Crystal  Space group  System  Functional  Remark  Result
Mg2 Mn3 O8  I4cm, no. 108  (101) face  ML-RPBE  -  H adsorption energy (RPBE) -1.3 eV
Ga1 Ge5 La1 Mn6  Amm2, no. 38  -  ML-r²SCAN  -  modulus of rigidity 60 GPa
Gd3Si5 on diamond(111)  -  -  ML-r2SCAN with HSE06 band edges  this method failed a lab check; 4f levels left out  n-type Schottky barrier height 4.1 eV
tetragonal β-Bi2O3  -  Br_O  ML-r2SCAN with HSE06 band edges  further charges may be stable  charge-state transition level (+/0) referenced to the VBM 2.6 eV
In2 Ir1 Mg1 O13 Sc5  Pnma, no. 62  temperature: 300 K  ML-r²SCAN  -  isotopically pure κph 5 W m-1 K-1
Hf3 In8 Nb1  R3m, no. 160  -  ML-r²SCAN  -  heat of formation -0.1 eV/atom
film of Ta3Tl on amorphous Al2O3, with 4.5 O/nm² at the interface  -  -  ML-r²SCAN  a learned potential made the glass  work of separation W_sep without relaxation 2.0 J m⁻²
Ag1 Au4 O5  I4/m, no. 87  -  ML-GGA-PBEsol  -  estimated band gap 0.0 eV
L21 Pd2MnIn  -  In and Mn on each other's sites, charge: 0  ML-r²SCAN  -  close anti-site pair energy 0.4 eV
SrHfO3–AgNbO3 heterointerface (substrate: LaAl0.25Sc0.75O3(001))  -  -  an ML model of a dielectric-dependent hybrid + SOC  this method failed a lab check  conduction band offset ΔEc (positive if lower in the first layer) -2.9 eV
Na2Sn3ON2  Cm  (11-1) surface  ML-r2SCAN+rVV10  -  E_surf 0.8 J m⁻²
Ge2 Ru2 Th1  I4/mmm, no. 139  -  ML-r²SCAN  -  incompressibility 159 GPa